ML-r2SCAN meta-GGA gives the Al4HfN5(001) surface (I4/mmm) a vacuum work function of 2.26 eV.
ML-r²SCAN+rVV10 with HSE06 band edges predicts that monolayer Bi2Te3 on ZrSiTe (remark: this method failed a lab check) has a φ_Bn of -0.11 eV.